Estimates, from a fitted model

Columns: ML-estimated Vickers hardness [HV]; ML-estimated room-temperature thermal conductivity [W/(m K)]; ML-estimated polycrystalline Young's modulus [GPa]; ML-estimated enthalpy of formation ΔH_f [eV/atom]
Nd3In5S12 is 305, 1.26, 76, -1.4
VGaCuPt [Fm-3m] is 384, 8.5, 120, -0.37
SmRh2Br2N is 385, 2.33, 66, -0.9
HfYbTaVC4 is 2337, 13.5, 360, -0.72
CoGaNiPt [Fm-3m] is 274, 34.1, 170, -0.34
SiCu8 is 568, 89, 150, -0.05
Re3P7 is 1542, 17.6, 340, -0.47
Zr2Se3 is 360, 6.8, 100, -1.6
Rb2PtBr6 is 87, 0.65, 18, -1.2
ErV0.99Cr0.01B4 is 2173, 12.8, 430, -0.77
B0.2Lu0.8Te is 309, 2.83, 71, -1.3
GdP2N2 [P4/mbm] is 919, 6.1, 160, -1.0
HfZrTaTiVC5 is 2885, 14.8, 440, -0.9
Ce2Ho2Co5Ge6 is 596, 8.4, 150, -0.69
AlReGe is 939, 10.2, 340, -0.31
Al2As11 is 364, 3.74, 70, -0.18
Cr2OC is 1413, 12.1, 300, -0.9
Ba1.5Sr0.5ZnWO6 is 865, 2.25, 150, -2.7
Os0.94Ni0.06S is 709, 8.7, 160, -0.32
Er3As5O12 is 405, 2.57, 80, -2.4
Mg5F8 is 426, 22.5, 120, -3.7
LaHfZrNbB is 533, 10.2, 120, -0.29
Rh0.9Pt0.1 is 138, 97, 330, 0.00
HfZrTaTiWO5 is 1204, 3.41, 260, -2.5
AlBNb is 1184, 39.2, 330, -0.60
Nb7.92Co5.08 [R-3m] is 1036, 12.8, 220, -0.12
ZrHg2 is 227, 16.8, 110, -0.29
Mo3Os0.76Ru0.24 is 829, 16.9, 330, 0.00
MoNiC2 [P-6m2] is 1469, 28.4, 340, -0.04
Cu2CdGeS3.06Se0.94 [Pmn2_1] is 292, 1.68, 71, -0.49
SrP6 is 413, 2.81, 50, -0.43
Ta0.98Re0.02 is 159, 43.6, 190, -0.04